Machine-learning estimates, not calculations

At the estimated r²SCAN+rVV10 level, Fm-3m PbS(111) deposited on P4mm BaTiO3(110) shows a work of separation per unit area of 0.34 J/m². According to estimated r²SCAN+rVV10, P6/mmm La10Si8O3(10-10) deposited on Fm-3m Al(111) has a work of separation per unit area of 1.72 J/m². According to estimated r²SCAN+rVV10, Imm2 Cu2GeTe3(010) deposited on Im-3m Fe(110) has a work of separation per unit area of 1.85 J/m². At the estimated r²SCAN+rVV10 level, the NiAl(110)/Li-terminated LiAlO2(101) interface (remark: this method failed a lab check: a work of adhesion's change between two substrates) shows an interface separation energy of 0.88 J/m². At the estimated r²SCAN+rVV10 level, P63/mmc Ru(0001) deposited on Fm-3m ZrO2(110) (remark: this method failed a lab check: work of separation) shows a work of separation per unit area of 1.66 J/m². At the estimated r²SCAN+rVV10 level, F-43m GaAs(110) deposited on Fm-3m Li2O(111) shows a work of separation per unit area of 0.28 J/m². At the estimated r²SCAN+rVV10 level, P63mc CdS(11-20) deposited on P-421m BaS3(100) shows a work of separation per unit area of 0.38 J/m². At the estimated r²SCAN+rVV10 level, P63/mmc Cr2AlC(0001) deposited on Immm RbO(011) (remark: this method failed a lab check: work of separation) shows a work of separation per unit area of 0.78 J/m².